Neither calculated nor measured, every value below is a machine-learned model's estimate of what the named method would find. Some random noise has been added.

For the impurity-modified work of separation for the CuZn(110)/fluorite-type CoSi₂(111) interface with a sheet density of 1.1e15 N atoms per cm² (remark: this method has passed no lab check, and failed one on pairs that react), the surrogate r2SCAN+rVV10 value is 2.4 J m⁻².
Note on the Tl(0001)/rock salt-type KBr(001) interface with Zr at a dose of 8.6e14 cm^-2 (remark: this method failed a lab check: a work of adhesion's change between two substrates): work of separation (relaxed separated slabs minus the joined interface, per unit area, with the impurity on its preferred side) with surrogate r2SCAN+rVV10 is about 0.35 J m⁻².
Going by surrogate r²SCAN, the work of separation (relaxed, with the impurity staying on whichever surface gives the lower energy) for N-terminated TaN(112̄1) (ε-TaN type) covered first with 7.1 atoms/nm² of Al and then with NiAl(110) (remark: not checked against measurements) should be 2.1 J m⁻².
For Ag(111) bonded to K2NiF4-type Sr₂TiO₄(001) with 0.67 ML of C in between (remark: this method failed a lab check: a work of adhesion's change between two substrates), the surrogate r2SCAN+rVV10 relaxed work of separation (cost per unit area of detaching the film, with the impurity on the more favourable face) is about 1.1 J m⁻².
According to surrogate r²SCAN, the work of separation (relaxed separated slabs minus the joined interface, per unit area, with the impurity on its preferred side) for an overlayer of Pd(111) on A-type sesquioxide-type La₂O₃(0001) with Cr impurities at 1.3e15 cm⁻² at the buried interface (remark: not checked against measurements) equals about 1.1 J m⁻².
According to surrogate r2SCAN+rVV10, the relaxed separation energy per unit area for N-terminated ε-Fe2N-type Ta₂N(112̄1) covered first with Al at an areal density of 4.9 nm^-2 and then with Ni(111) (remark: this method has passed no lab check, and failed one on pairs that react) equals about 2.49 J m⁻².
The value we adopt for the surrogate r2SCAN+rVV10 relaxed work of separation (cost per unit area of detaching the film, with the impurity on the more favourable face) of an overlayer of TiN(001) on TaN-terminated ε-Fe2N-type Ta₂N(112̄1) with 13.7 atoms/nm² of Ti at the buried interface (remark: this method has passed no lab check, and failed one on pairs that react) is 3.33 J m⁻².
Surrogate r2SCAN+rVV10 predicts the film-substrate work of separation (including relaxation, with the impurity remaining on the surface where it is more stable) for the Ni(001)/ZrO₂(101) (tetragonal zirconia type) boundary decorated with H at 0.47 monolayer coverage (remark: this method failed a lab check: a work of adhesion's change between two substrates) to be 1.1 J m⁻².
Surrogate r²SCAN | Cd(0001) on Al₂O₃(100) (β-gallia type) with B at an areal density of 10.2 nm^-2 where the two meet (remark: not checked against measurements) | work of separation | 0.3 J m⁻²
With surrogate r2SCAN+rVV10, the work of separation after relaxation for Cr(110) bonded to rhombohedral oxyfluoride-type YOF(0001) with 0.69 ML of Al in between (remark: this method failed a lab check: a work of adhesion's change between two substrates) is about 0.75 J m⁻².
Our surrogate r²SCAN estimate of the relaxed separation work for the Nb(110)/anti-rutile-type Ti₂N(111) stack with an amount of C equivalent to 1.06 ML between the layers (remark: not checked against measurements) is 2.5 J m⁻².
For Mo(110)/ZrO₂(001) (tetragonal zirconia type) with 7.7 S atoms per square nanometre between film and substrate (remark: not checked against measurements), surrogate r²SCAN gives the work of separation after relaxation as about 0.1 J m⁻².
At the surrogate r2SCAN+rVV10 level, the relaxed work of separation (impurity left on the energetically preferred surface) for the K(110)/FeB-type TiSi(001) boundary decorated with O at a coverage of 1.14 ML (remark: this method has passed no lab check, and failed one on pairs that react) is 1.6 J m⁻².
Going by surrogate r2SCAN+rVV10, the relaxed adhesion energy (work per area to split the interface, minimized over which surface keeps the impurity) for Ni(111)/spinel-type ZnAl₂O₄(001) with an amount of O equivalent to 1/2 ML between film and substrate (remark: this method failed a lab check: a work of adhesion's change between two substrates) should be 1.1 J m⁻².
